Surrogate-model predictions

1. zinc-blende ZnS, vacancy-mediated copper diffusion on the zinc sublattice, q = -1: estimated r²SCAN migration barrier 1.42 eV
2. wurtzite gallium nitride, hafnium at the gallium position complexed with a hydrogen interstitial defect (Hf_Ga–H_i): ML-HSE pairing energy (Fermi energy at mid-gap, positive if bound) -0.27 eV
3. sphalerite-type cadmium telluride, sodium at the cadmium position complexed with tin at the cadmium position (Na_Cd–Sn_Cd): ML-estimated HSE pairing energy (neutral defects, positive if bound) 0.96 eV
4. m-zirconia, rhenium at the zirconium position complexed with a vacancy on the zirconium sublattice (Re_Zr–V_Zr): ML-predicted HSE pairing energy (Fermi energy at the conduction band edge, positive if bound) -0.49 eV
5. wurtzite ZnO (space group P63mc), Sc on Zn's site next to interstitial Zn: ML-estimated HSE pairing energy (Sc_Zn^+ + Zn_i^2+ ⇌ (Sc_Zn-Zn_i)^3+, positive if bound) -0.93 eV
6. monoclinic hafnium oxide (space group P21/c, no. 14), fluorine at the oxygen position complexed with phosphorus at the oxygen position (F_O–P_O): ML-predicted HSE pairing energy (Fermi level at the host's own trapped hole's level, positive if bound) -1.3 eV
7. zinc-blende indium phosphide, arsenic at the indium position complexed with an iron interstitial defect (As_In–Fe_i): ML-estimated HSE pairing energy (As_In^0 + Fe_i^+ ⇌ (As_In-Fe_i)^+, positive if bound) 0.64 eV
8. β-silicon nitride, tin at the silicon position complexed with a lithium interstitial defect (Sn_Si–Li_i): surrogate HSE pairing energy (Fermi energy at the valence band edge, positive if bound) 0.13 eV
9. wurtzite AlN (space group P63mc), Hf on Al's site next to interstitial C: ML-predicted HSE (remark: shallow levels aren't counted) transition level ε(3+/2+) measured from the VBM 0.83 eV
10. GaP (space group F-43m), F migration by the vacancy mechanism, zinc-blende, on P's site, paired with a vacancy of P, charge +3: estimated HSE migration barrier 2.58 eV
11. GaAs (space group F-43m), Cd migration by the interstitial mechanism, zinc-blende, charge 0: ML-estimated r²SCAN migration barrier 0.8 eV
12. rutile germanium dioxide (space group P42/mnm, no. 136), titanium at the germanium position complexed with yttrium at the germanium position (Ti_Ge–Y_Ge): ML-estimated HSE (remark: shallow levels aren't counted) transition level ε(0/-) measured from the VBM 0.69 eV